# Estimates from a network trained on simulations for real and hypothetical materials

[ML-r2SCAN+rVV10] amorphous Sb64As12Se24 (remark: a learned potential made the glass): elastic modulus = 28.8 GPa
[ML-PBE0] RaLa2O4 (P21): static relative permittivity = 24.4
[ML-HSE06] Sc3WO7 (Cmcm): predicted bandgap energy = 1.59 eV
[ML-r2SCAN+rVV10] F-43m ZnSe(110) on Fm-3m LiF(100) (remark: this method failed a lab check): separation work = 0.17 J/m^2
[ML-r2SCAN+rVV10] C6H3B3F9K3 (P-1), (1-11)-oriented surface: VBM depth below vacuum = 6.44 eV
[ML-r2SCAN with hybrid band edges] Hf0.7Sn0.3O2/Si (remark: a learned potential made the glass; this method failed a lab check): conduction band offset (CBO, the insulator minus the semiconductor) = 0.58 eV
[ML-HSE06] CaIr2 (Pnma): predicted bandgap energy = 0.00 eV
[ML-r2SCAN with HSE06 band edges] Ti2Cu3 on ZnO(000-1) (remark: this method failed a lab check): Schottky barrier height for electrons = 0.11 eV
[ML-r2SCAN+rVV10] ordered GaAs0.75P0.25 (Pmm2): formation energy per atom = -0.45 eV atom⁻¹
[ML-r2SCAN] NaCaNb2Bi3O11 (P-1): average LTC at 300 K excluding isotope scattering, from r2SCAN Boltzmann transport calculations = 1.32 W/m-K
[ML-HSE06] K2Rh2NpS6 (C2/m): predicted bandgap energy = 2.18 eV
[ML-r2SCAN] HfTiOs4Ga2 (P4/mmm), (112) surface: work function Φ = 4.63 eV
[ML-HSE06 with spin–orbit coupling] In0.25Al0.75As0.375Sb0.625/AlAs0.125Sb0.875 on GaSb(001) (remark: this method failed a lab check): barrier height for electrons going from the first layer to the second layer = 0.10 eV
[ML-r2SCAN] SrCaSc2O5 (P-1) (remark: without LO-TO splitting): ω_max(Γ) = 681 cm^-1
[ML-r2SCAN] Nd3InO (Pm-3m) (remark: without LO-TO splitting): ω_max(Γ) = 331 cm^-1
[ML-r2SCAN] CrAg2PbAuS6 (R-3): predicted bandgap energy = 0.00 eV
[ML-HSE06] amorphous Mg40Si30Sc30 oxynitride with 21% N (remark: a learned potential made the glass): predicted Eg including tail states = 4.21 eV
[an ML model of the study of a defect (r2SCAN+rVV10, against HSE06's band edges)] ordered Sb2Se0.75S2.25 (P-1), interstitial palladium atom (Pd_i) (remark: further charges may be stable): energy of formation of the defect with the Fermi energy at the gap centre, in the growth limit that favours it = 0.88 eV
[ML-r2SCAN] Y4TlNi3Se2S3 (C2): formation energy per atom = -1.47 eV atom⁻¹
[ML-r2SCAN+rVV10] Ca3Se4Br2 (C2/c) (remark: without LO-TO splitting): ω_max(Γ) = 264 cm^-1
[ML-r2SCAN] La2InTe (Fm-3m), (110)-oriented surface: work function Φ = 3.19 eV
[ML-r2SCAN] Y3RuHg3Sn2 (P-62m): shear modulus of elasticity = 37.7 GPa
[ML-r2SCAN] Mg in the Ag matrix (T = 600 K): free energy change per solute atom on segregation from the bulk to grain boundaries = -0.14 eV
[ML-r2SCAN+rVV10] amorphous Zr57P22Sc12Ca9 oxide (remark: a learned potential made the glass): density = 4.39 g cm⁻³